Estimated by a model fitted to DFT

ML-predicted r²SCAN+rVV10 gives rock-salt TbN (100)/tetragonal Sr₄P₂O (001) a separation work of 0.78 J/m².
ML-predicted r²SCAN+rVV10 predicts that L12 NbIr₃ (110)/orthorhombic CrSBr (001) (remark: this method failed a lab check: work of separation) has a separation work of 0.86 J/m².
ML-predicted r²SCAN+rVV10 predicts that R-3m PdCoO2(01-12) on Fm-3m Pt(111) has a separation work of 2.39 J/m².
ML-predicted r²SCAN+rVV10 gives a Ga (010)/BaO (001) stack (remark: this method failed a lab check: a work of adhesion's change between two substrates) an ideal work of separation (W_sep) of 0.97 J/m².